Compound	Symmetry	Functional	low-frequency dielectric constant
Cs4CoTiO6	#12	ML-r2SCAN+U+rVV10 and HSE06	9.9
BaO3	#41	ML-r2SCAN	10.0
magnesium ultraphosphate (MgP4O11)	#64	ML-r2SCAN	4.72
Na9Li3Fe6(PO4)8	#146	ML-r2SCAN+U, with HSE06's ε∞	9.1
TlAgHfS3	P21/m	ML-r2SCAN+rVV10	27.0
Na3Sb	P63/mmc	ML-r2SCAN	12.4
chromic anhydride (CrO3)	#62	ML-r2SCAN and r2SCAN+rVV10	8.6
GeSb2P2S8	#4	ML-r2SCAN	15.1
SrGeV2O8	#15	ML-r2SCAN	9.9
BaMnScTeS2	#63	ML-r2SCAN and r2SCAN+rVV10	15.9
calcium niobium gallium silicate (Ca3Ga3NbSi2O14)	#150	ML-r2SCAN	24.6
lead tungsten oxide (PbWO4)	#198	ML-r2SCANh	16.0